Estimated by a model fitted to DFT

At the ML-predicted HSE06 level, a nearest-neighbor pair of a Mo_C substitution and Be at a Si site in 4H-SiC shows a pair binding energy (Be_Si(-1) + Mo_C(+2) → Be_Si–Mo_C(+1)) of 2.86 eV.
At the estimated HSE06 level, the P_Hf-W_Hf complex in m-HfO2 shows a complex binding energy, P_Hf(-1) + W_Hf(0) → P_Hf–W_Hf(-1) of 0.2 eV.